Machine-learning estimates, not calculations

At the surrogate HSE06 level, Ba at a W site paired with In on the W site in tungstenite (WS2) (P63/mmc) (remark: shallow levels aren't counted) shows an energy of the -1/-2 transition below the conduction band bottom of 0.68 eV. According to estimated HSE06, a nearest-neighbor pair of a barium atom occupying a silicon site and an Ag_Si substitution in β-Si3N4 has a binding energy of the pair in charge state -4 of -0.81 eV. According to surrogate HSE06, Ca on In's site next to Cu on In's site in ZB InP (remark: shallow levels aren't counted) has a -1/-2 charge-state transition energy above the VBM of 0.53 eV. According to estimated HSE06, the F_O-S_O complex in cubic In2O3 has a charge-conserving binding energy for F_O(+1) + S_O(+2) → F_O–S_O(+3) of -0.45 eV. At the ML-HSE06 level, a vacant Si site beside P replacing a Si atom in 4H-SiC (remark: shallow levels aren't counted) shows a transition level above valence band (+1/0) of 0.66 eV. At the ML-predicted r2SCAN level, Cr_int in charge state +4 in rutile SnO2 shows a kinetic barrier to long-range diffusion of 1.1 eV. According to ML-estimated HSE06, one Hf atom in place of a host O atom and an extra N atom between lattice sites on neighbouring sites in polar orthorhombic HfO2 (remark: shallow levels aren't counted) has a thermodynamic +1/0 level above the valence band of 4.07 eV. At the ML-predicted HSE06 level, one Li atom in place of a host Ga atom and a single N interstitial side by side in wurtzite GaN (remark: shallow levels aren't counted) shows a transition level for +1/0 relative to the VBM of 1.39 eV. At the surrogate r2SCAN level, the -1 state of diffusing Cl interstitials in Si (Fd-3m) (diamond-cubic) shows a hopping barrier for long-range diffusion of 1.13 eV. According to surrogate HSE06, the In_Zr substitutional defect paired with Li substituting for Zr at nearest-neighbour distance in HfZrO4 (Pc) (an ordered alloy) has a binding energy for E_F pinned at mid-gap of -0.32 eV. According to estimated HSE06, Ga on La's site next to Ge on La's site in rhombohedral perovskite LaAlO3 has a reaction energy gain for Ga_La(+1) + Ge_La(+1) → Ga_La–Ge_La(+2) of 0.39 eV. According to ML-estimated HSE06, a nearest-neighbor pair of substitutional Ca on the Si sublattice and C at a Si site in low quartz (SiO2) has a pair binding energy for a Fermi level at mid-gap of 1.13 eV. At the ML-estimated HSE06 level, a nearest-neighbor pair of Mo replacing a Ga atom and a La atom occupying a Ga site in zinc-blende GaSb (remark: shallow levels aren't counted) shows a transition level above valence band (0/-1) of 0.64 eV. According to ML-estimated HSE06, the nearest-neighbour configuration of Si substituting for N and C at a site normally held by N in wurtzite AlN (P63mc) has a binding energy of the complex formed via C_N(-1) + Si_N(-1) → C_N–Si_N(-2) of -0.33 eV. At the estimated HSE06 level, a F atom at an interstitial site beside Sc on the In site in In0.5Ga0.5As, with In and Ga in alternate (001) planes (the real alloy is mostly random) shows a binding energy (positive if they attract) (Fermi level at the valence band's top) of 0.33 eV. At the estimated HSE06 level, the 1NN complex of substitutional Ti on the Ga site with the B-on-Ga substitution in β-Ga2O3 shows an energy released by the reaction B_Ga(+1) + Ti_Ga(+1) → B_Ga–Ti_Ga(+2) of -0.14 eV. According to ML-estimated HSE06, the Ga_Ti-La_Ti complex in rutile TiO2 (remark: shallow levels aren't counted) has a transition level above valence band (+1/0) of 0.31 eV. According to ML-predicted HSE06, the nearest-neighbour pair of one Mn atom in an interstitial position and C at a site normally held by Zn in wurtzite ZnO has an energy lowering upon pairing, C_Zn(+1) + Mn_i(0) → C_Zn–Mn_i(+1) of 2.32 eV. According to ML-predicted HSE06, a vacant O site with B occupying one Sc site as its nearest neighbour in bixbyite Sc2O3 has a reaction energy gain for B_Sc(-2) + v_O(-1) → B_Sc–v_O(-3) of 0.69 eV. According to estimated HSE06, interstitial Mn beside C in place of one O atom in rutile GeO2 has a binding energy of the complex formed via C_O(0) + Mn_i(+2) → C_O–Mn_i(+2) of 2.06 eV. At the ML-HSE06 level, the first-neighbour pair formed by N substituting for F and the Sc-on-Ca substitution in fluorite CaF2 shows a binding energy for E_F pinned at the conduction band's bottom of 0.05 eV. According to ML-estimated HSE06, the interstitial N atom, q = -1 in zinc-blende GaP has a migration energy of 1.54 eV. According to ML-predicted HSE06, Ca on B's site next to interstitial Co in cubic BAs (F-43m) has a binding energy for E_F pinned at the valence band's top of 0.37 eV. According to ML-predicted HSE06, Be replacing an Al atom paired with a Be_i interstitial in θ-Al2O3 (C2/m) (remark: shallow levels aren't counted) has a +1/-1 charge-state transition energy above the VBM of 5.76 eV. According to estimated HSE, substitutional Ge on the Si site adjacent to vanadium at an interstitial site in HfSiO$_{4}$ (hafnium(IV) silicate) (I4$_{1}$/amd, No. 141) has a binding energy E$_{b}$ for Fermi level in the middle of the gap (isolated defects minus complex) of 0.35 eV. According to ML-predicted HSE06, a K_i interstitial beside an O atom occupying a N site in sinoite (Si2N2O) (remark: shallow levels aren't counted) has a E(0/-2) − E_VBM of 5.27 eV. At the ML-predicted HSE06 level, the 1NN complex of a single Ag atom replacing Cd with a single S atom replacing Te in zinc-blende CdTe (F-43m) shows a reaction energy gain for Ag_Cd(0) + S_Te(0) → Ag_Cd–S_Te(0) of 0.12 eV. At the ML-HSE06 level, a nearest-neighbor pair of Ni at a Ga site and a Be_Ga substitution in zinc-blende GaAs shows a binding energy of the complex formed via Be_Ga(-1) + Ni_Ga(0) + h⁺ → Be_Ga–Ni_Ga(0) of 0.09 eV. At the surrogate HSE06 level, interstitial C next to interstitial Li in cuprite (Cu2O) shows a binding energy for C_i(0) + Li_i(+1) → C_i–Li_i(+1) of 0.58 eV. At the ML-HSE06 level, the 0 state of interstitial Mo atoms in AlAs (zinc-blende) shows a diffusion barrier of 1.62 eV. According to ML-r2SCAN, interstitially diffusing Ru in charge state +3 in BN (zinc-blende) has a migration energy of 2.88 eV. At the ML-predicted HSE06 level, Na_int(+1) in MgO (rock-salt) shows a migration barrier of 1.1 eV.